Approximate values from a learned model (not simulated directly):

Calculations on Hf3Pd on amorphous Al2O3 with ML-r2SCAN (remark: a learned potential made the glass; this method failed a lab check) yield an effective work function of 3.72 eV.
Calculations on CdW on amorphous ZrO2 with ML-r2SCAN (remark: a learned potential made the glass; this method failed a lab check) yield an effective work function of 3.91 eV.
With ML-r2SCAN, we obtain for Zn3Cu on amorphous HfO2 (remark: a learned potential made the glass; this method failed a lab check) an effective work function of 3.85 eV.
Calculations on Bi3Fe on amorphous SiO2 with ML-r2SCAN (remark: a learned potential made the glass; this method failed a lab check) yield an effective work function of 4.05 eV.
With ML-r2SCAN, we obtain for TiTl on amorphous HfSiO4 (remark: a learned potential made the glass; this method failed a lab check) an effective work function of 4.08 eV.
Calculations on SnSi on amorphous ZrO2 with 4.5 O/nm² between them with ML-r2SCAN (remark: a learned potential made the glass; this method failed a lab check) yield an effective work function of 3.98 eV.
Calculations on crystalline NiWN2 on amorphous HfO2 with ML-r2SCAN (remark: a learned potential made the glass; this method failed a lab check) yield an effective work function of 4.32 eV.
With ML-r2SCAN, we obtain for Hf on amorphous HfSiO4 (remark: a learned potential made the glass; this method failed a lab check) an effective work function of 3.89 eV.